Estimates only: a machine-learned model predicted what each named method would give, and no value below is a calculation or measurement. Some random noise has been added.

If estimated r2SCAN is used for an interface holding 0.19 ML of B between RuAl(110) and rhombohedral oxyfluoride-type YOF(0001) (remark: not checked against measurements), the resulting relaxed separation energy per unit area is about 0.5 J/m2.
We consider the nearest-neighbour configuration of a single Se atom replacing O and the S-on-O substitution in quartz-type GeO2, for which the estimated HSE06 defect binding energy (pair and separate parts all uncharged, positive means bound) is -0.60 eV.
Checked the estimated HSE06 binding energy for substitutional Ag on the Mo site adjacent to the V_S defect in monolayer MoS2 (remark: all defects neutral) and got about 2.5 eV.
In this work, the pair binding strength (energy by which the neutral pair lies below its separate neutral constituents) for the Sn-on-Mo substitution immediately neighbouring the Hf adatom in monolayer MoS2 at the estimated HSE06 level is 5.7 eV.
At the estimated r2SCAN level, the interface segregation energy (lowest-energy interface site minus semiconductor bulk site) for the YIr (relaxed from COD 1523282)/Si(001) interface with substitutional B on the Si site (remark: an idealized interface) is about -0.66 eV.
Next is the defect in germanium made by adding interstitial Pd to a monovacancy with three Ga substituted in its first shell, where estimated HSE06 puts the trapping energy (energy released when the neutral cluster binds one more neutral interstitial) at 3.4 eV.
What does estimated r2SCAN give for the interface segregation energy (lowest-energy interface site minus semiconductor bulk site) of an extra S atom between lattice sites at the buried interface of Au-covered Ge(001) (remark: an idealized interface)? about -0.82 eV.
For substitutional Be at the boundary between Ge(111) and a film of ZrSi2 (remark: an idealized interface), estimated r2SCAN gives the bulk-to-interface transfer energy (dopant energy at the best interface site minus that in the semiconductor) as -1.3 eV.
Going by estimated HSE06, the defect binding energy (pair and separate parts all uncharged, positive means bound) for F on the Ge sublattice immediately neighbouring Co at an interstitial site in SiGe, ordered as zinc blende (the real alloy is random) should be 2.74 eV.
Our estimated HSE06 estimate of the pairwise binding energy for a pair of adjacent defects in Ge (Fd-3m) comprising an interstitial Hf atom and the Co_i defect (remark: all defects neutral) is about 1.5 eV.
